ML-r²SCAN predicts that Pd₈CuGe₂ (space group Immm) has an interconnect figure of merit ρλ of 15 ×10⁻¹⁶ Ω m².